Estimates from a network trained on simulations (not first-principles results).

NbC(100)–1L-Bi2Se3 interface
functional: ML-r²SCAN+rVV10 with HSE06 band edges
remark: this method failed a lab check
electron Schottky barrier: -0.89 eV

Fd-3m Ge(100) on P63/mmc CuScO2(11-20)
functional: ML-r²SCAN+rVV10
remark: this method failed a lab check
ideal work of separation: 1.11 J/m2

K3Ti(O2)2F3 (space group Cmcm)
functional: ML-r2SCAN
shear elastic modulus: 17.7 GPa

NaIrTl2H6(331) surface (space group No. 225), from the bulk band edges
functional: ML-HSE06
E_vac − E_VBM: 4.98 eV

Pb on diamond(111)
functional: ML-r²SCAN with HSE06 band edges
remark: this method failed a lab check
electron Schottky barrier: 4.08 eV

LaS on top of Ga2AsSb(001)
functional: ML-r2SCAN
interface energy per unit area: 0.35 J/m2

Re(0001)/C49-structured TiSi2(001) stack
functional: ML-r²SCAN+rVV10
remark: this method failed a lab check
ideal work of separation: 4.47 J/m2

MoSi2(001) [I4/mmm]/BaMg2As2(10-11) [P-3m1] interface, coincidence cell 2
functional: ML-r²SCAN+rVV10 with HSE06 band edges
remark: this method failed a lab check
electron Schottky barrier: 0.65 eV

film of Ag3Nb on a-ZrO2, interfacial oxygen 7 nm⁻²
functional: ML-r2SCAN
remark: a learned potential made the glass
unrelaxed W_sep: 3.04 J/m2

P4/mbm Nb3B2(110) on R-3m SmSI(0001)
functional: ML-r²SCAN+rVV10 with HSE06 band edges
remark: this method failed a lab check; 4f levels left out
electron Schottky barrier: 0.46 eV

Cu2SnO3 (space group No. 15), temperature: 300
functional: ML-r2SCAN
isotopically pure average lattice thermal conductivity at room temperature (r2SCAN, BTE): 8.6 W/(m·K)

Mg2SeS (space group Pna21), (201) surface
functional: ML-r²SCAN+rVV10
E_vac − E_VBM: 6.46 eV